Output of a DFT surrogate:

1. monoclinic Ge₂SeO₆ [C2/c, No. 15]: ML-r2SCAN+U elastic stiffness constant C66 21.5 GPa
2. triclinic C₁₄H₁₀Ni₂O₆ [P-1, No. 2]: ML-r2SCAN+rVV10 elastic stiffness constant C66 10.6 GPa
3. tetragonal V₄Au₅B (vanadium gold boride) [P4/mmm, No. 123]: ML-r2SCAN elastic stiffness constant C66 35.9 GPa
4. Y2CoNiC [P2]: ML-r2SCAN elastic stiffness constant C66 36.8 GPa
5. In2SiTe [I-42d]: ML-r2SCAN+rVV10 and r2SCAN elastic stiffness constant C66 30.7 GPa
6. tetragonal Mo₄CoIrSi₂ (molybdenum cobalt iridium silicide) [P-4m2, No. 115]: ML-r2SCAN elastic stiffness constant C66 110.0 GPa
7. orthorhombic Ni₂Ir₃ intermetallic [Cmcm, No. 63]: ML-r2SCAN elastic stiffness constant C66 158.4 GPa
8. orthorhombic ScFe₆Au₆ intermetallic [Immm, No. 71]: ML-r2SCAN elastic stiffness constant C66 45.1 GPa
9. orthorhombic Ta₄Pd₃Al intermetallic [Pmm2, No. 25]: ML-r2SCAN elastic stiffness constant C66 84.7 GPa
10. orthorhombic Se₃ZnO [Cmcm, No. 63]: ML-r2SCAN elastic stiffness constant C66 14.2 GPa
11. monoclinic Sc₂Ir₂Ga₃ intermetallic [C2/m, No. 12]: ML-r2SCAN elastic stiffness constant C66 51.7 GPa
12. orthorhombic NaCl·H₂O [Pmma, No. 51]: ML-r2SCAN elastic stiffness constant C66 11.7 GPa